LiMg4Ru2H13 in P63/mmc, Se on H's site
functional: ML-r²SCAN with HSE06 band edges
remark: further charges may be stable
transition level above valence band (+1/0): 3.06 eV

orthorhombic Ba2Ge in #62, point defect Dy_Ba
functional: ML-HSE06
remark: further charges may be stable; 4f levels left out
transition level above valence band (+1/0): 0.31 eV

orthorhombic Bi2Sr2O7 in #74, point defect Br_O
functional: ML-HSE06
remark: further charges may be stable
transition level above valence band (+1/0): 1.67 eV

orthorhombic CdHoCsTe3 in #63, point defect Zr_Ho
functional: ML-HSE06
remark: further charges may be stable; 4f levels left out
transition level above valence band (+1/0): 1.14 eV

trigonal ScSr2KSi2O8 in #164, point defect Cl_O
functional: ML-HSE06
remark: further charges may be stable
transition level above valence band (+1/0): 5.41 eV

tetragonal CaAg2SiS4 in #82, point defect Sb_Si
functional: ML-HSE06
remark: further charges may be stable
transition level above valence band (+1/0): 1.42 eV

monoclinic ordered Sr0.5Ca0.5O2 in #9, point defect F_O
functional: ML-DD-RSH-CAM
remark: further charges may be stable
transition level above valence band (+1/0): 2.37 eV

BeGeP2 in Pna21, Ge vacancy
functional: ML-HSE06
remark: further charges may be stable
transition level above valence band (+1/0): 0.27 eV

Ag3NbS4 in P-43m, P on S's site
functional: ML-r²SCAN+rVV10 with HSE06 band edges
remark: further charges may be stable
transition level above valence band (+1/0): 0.11 eV

In3AlN4 in Pm, N vacancy
functional: ML-HSE06
remark: further charges may be stable
transition level above valence band (+1/0): 1.45 eV

orthorhombic PtNa2Se2 in #36, point defect N_Se
functional: ML-r²SCAN with HSE06 band edges
remark: further charges may be stable
transition level above valence band (+1/0): 0.15 eV

monoclinic Al2Na7Sb5 in #11, point defect N_Sb
functional: ML-HSE06
remark: further charges may be stable
transition level above valence band (+1/0): 0.06 eV

triclinic Mo4La3O16F in #2, point defect Cl_O
functional: ML-HSE06
remark: further charges may be stable
transition level above valence band (+1/0): 3.74 eV

monoclinic Al2InSb3 in #9, point defect Al_i
functional: ML-r²SCAN+rVV10 with HSE06 band edges
remark: further charges may be stable
transition level above valence band (+1/0): 1.59 eV

Ca3Cu2Zn2As4 in P-3m1, Sc on Ca's site
functional: ML-r²SCAN with HSE06 band edges
remark: further charges may be stable
transition level above valence band (+1/0): 0.45 eV

rhombohedral Ga4CdP4O in #160, point defect O_P
functional: ML-r²SCAN with HSE06 band edges
remark: further charges may be stable
transition level above valence band (+1/0): 1.33 eV

monoclinic BeLiN in #14, point defect Cu_Be
functional: ML-r²SCAN with HSE06 band edges
remark: further charges may be stable
transition level above valence band (+1/0): 0.71 eV

rhombohedral ordered Ga0.25Al1.75O3 in #148, point defect Cl_O
functional: ML-r²SCAN with HSE06 band edges
remark: further charges may be stable
transition level above valence band (+1/0): 6.27 eV

orthorhombic Hf2Al2Ca2O9 in #60, point defect N_O
functional: ML-HSE06
remark: further charges may be stable
transition level above valence band (+1/0): 1.60 eV

monoclinic Zn2Ge5N8 in #11, point defect V_N
functional: ML-DD-RSH-CAM
remark: further charges may be stable
transition level above valence band (+1/0): 2.80 eV

monoclinic SiS2 in #14, point defect H_S
functional: ML-r²SCAN with HSE06 band edges
remark: further charges may be stable
transition level above valence band (+1/0): 1.93 eV

monoclinic HfS3 in #11, point defect Br_S
functional: ML-HSE06
remark: further charges may be stable
transition level above valence band (+1/0): 1.91 eV

tetragonal Ga2CaO4 in #109, point defect O_i
functional: ML-r²SCAN with HSE06 band edges
remark: further charges may be stable
transition level above valence band (+1/0): 1.16 eV

Cd2Ru(CN)6 in P-31m, interstitial N
functional: ML-HSE06
remark: further charges may be stable
transition level above valence band (+1/0): 0.73 eV

monoclinic Sn2La2O7 in #11, point defect V_Sn
functional: ML-r²SCAN with HSE06 band edges
remark: further charges may be stable
transition level above valence band (+1/0): 1.49 eV

RuP4 in P-1, P vacancy
functional: ML-DD-RSH-CAM
remark: further charges may be stable
transition level above valence band (+1/0): 0.72 eV

orthorhombic Lu2SrO4 in #62, point defect F_O
functional: ML-r²SCAN with HSE06 band edges
remark: further charges may be stable
transition level above valence band (+1/0): 5.17 eV

CaGe2O5 in Pbam, Na on Ca's site
functional: ML-HSE06
remark: further charges may be stable
transition level above valence band (+1/0): 0.21 eV

monoclinic La2GeTe4 in #12, point defect As_Ge
functional: ML-HSE06
remark: further charges may be stable
transition level above valence band (+1/0): 0.90 eV

triclinic Ti15Cu8SbO40 in #1, point defect Cl_O
functional: ML-HSE06
remark: further charges may be stable
transition level above valence band (+1/0): 1.69 eV

monoclinic Ti4Ag2O9 in #12, point defect H_i
functional: ML-HSE06
remark: further charges may be stable
transition level above valence band (+1/0): 2.53 eV

Cu2MoS4 in P-42m, interstitial H
functional: ML-HSE06
remark: further charges may be stable
transition level above valence band (+1/0): 0.92 eV